To the reader: each result here is what a machine-learned model estimates the named functional would give, not a calculation or measurement. Some random noise has been added.

Question: For interstitial B adjacent to the Mn interstitial in cubic BN, what is the neutral-pair binding energy (positive when the pair is more stable than its separate neutral parts) in estimated HSE06? Answer: 1.4 eV.
What does estimated HSE06 give for the pair binding energy (neutral charge states, negative if unbound) of a pair of adjacent defects in TiO2 (I41/amd) comprising the Se_O substitutional defect and a vacancy on the O sublattice? about 1.0 eV.
The table lists the estimated HSE06 pair binding energy (neutral charge states, negative if unbound) for a defect pair in ZnSe (F-43m) with Pd occupying one Zn site next to Cr substituting for Zn as 1.5 eV.
Applied to a single Cr atom replacing W next to one P atom in place of a host W atom in monolayer WSe2, estimated HSE06 gives the binding energy (separated minus paired, all defects neutral) as 0.99 eV.
The estimated HSE06 value of the pair stabilization energy (energy saved by combining two neutral defects into a neutral complex) for a single Fe interstitial paired with Sb on the Ga sublattice at nearest-neighbour distance in wurtzite GaN is 0.2 eV.
The estimated HSE06 number for the binding energy (separated minus paired, all defects neutral) of one Sc atom adsorbed on the sheet and the S-on-Se substitution side by side in monolayer MoSe2 is 0.8 eV.
The estimated HSE06 neutral binding energy (referenced to the two isolated neutral defects, positive if pairing is favoured) for interstitial Nb and the O-on-Se substitution side by side in bulk 2H-WSe2 is 1.60 eV.
Here the complex binding energy (sum of the two neutral formation energies minus that of the neutral pair) for Na at an interstitial site paired with the Ge_Be substitutional defect at nearest-neighbour distance in wurtzite BeO is given by estimated HSE06 as 0.15 eV.
Within the estimated HSE06 approximation, the association energy (energy released on pairing, with all species neutral) for N at an interstitial site adjacent to an extra F atom between lattice sites in zinc-blende BAs takes the value 2.31 eV.
The estimated HSE06 number for the binding energy (neutral pair relative to its separate neutral parts, positive if bound) of the nearest-neighbour configuration of one Cl atom adsorbed on the sheet and one Sb atom in place of a host Se atom in monolayer WSe2 is about 1.3 eV.
